Estimated by a model fitted to DFT

At the ML-r2SCAN+rVV10 level, a Be(0001)/diamond-type C(111) stack (remark: this method failed its lab check) shows a work of separation W_sep of 0.95 J/m².

According to ML-r2SCAN+rVV10, the NiAl(110) [Pm-3m]/CoB(110) [Pnma] interface has a work of separation W_sep of 4.22 J/m².

At the ML-r2SCAN+rVV10 level, P6/mmm MgB2(10-10) on Cmc21 Zn2PN3(100) (remark: this method failed a lab check: work of separation) shows a work of separation W_sep of 2.58 J/m².

According to ML-r2SCAN+rVV10, P63/mmc Hf(10-10) on P6/mmm HfB2(10-11) has a work of separation W_sep of 3.99 J/m².

According to ML-r2SCAN+rVV10, the NdS(100) [Fm-3m]/Hf₃Te₂(001) [I4/mmm] interface has a work of separation W_sep of 0.54 J/m².

At the ML-r2SCAN+rVV10 level, the Na₂PtO₂(001) [Immm]/SrS(100) [Fm-3m] interface shows a work of separation W_sep of 0.4 J/m².

At the ML-r2SCAN+rVV10 level, I4/mcm Co2B(101) on Pnma Ni3B(001) shows a work of separation W_sep of 5.3 J/m².

At the ML-r2SCAN+rVV10 level, the Ag(110) [Fm-3m]/NaScO₂(10-14) [R-3m] interface (remark: this method failed a lab check: work of separation) shows a work of separation W_sep of 0.64 J/m².

According to ML-r2SCAN+rVV10, the YMg(110) [Pm-3m]/ZrRu(100) [Pm-3m] interface has a work of separation W_sep of 4.4 J/m².

According to ML-r2SCAN+rVV10, the SrF₂(111) [Fm-3m]/Ba₂PCl(0001) [R-3m] interface has a work of separation W_sep of 0.2 J/m².

According to ML-r2SCAN+rVV10, the TaAs(103) [I4₁md]/GeAsSe(001) [Pnna] interface (remark: this method failed a lab check: work of separation) has a work of separation W_sep of 0.33 J/m².

At the ML-r2SCAN+rVV10 level, the TmTl(110) [Pm-3m]/TiB₂(0001) [P6/mmm] interface shows a work of separation W_sep of 3.53 J/m².

At the ML-r2SCAN+rVV10 level, a Ca(001)/baddeleyite-type ZrO₂(111) stack (remark: this method failed a lab check: a work of adhesion's change between two substrates) shows a work of separation W_sep of 1.13 J/m².

According to ML-r2SCAN+rVV10, the ZrB₁₂(111) [Fm-3m]/W(111) [Im-3m] interface has a work of separation W_sep of 5.57 J/m².

At the ML-r2SCAN+rVV10 level, the SrAg₅(10-10) [P6/mmm]/Nb(100) [Im-3m] interface shows a work of separation W_sep of 2.72 J/m².

At the ML-r2SCAN+rVV10 level, the TaSi₂(10-10) [P6₄22]/Mo₅Si₃(110) [I4/mcm] interface shows a work of separation W_sep of 4.17 J/m².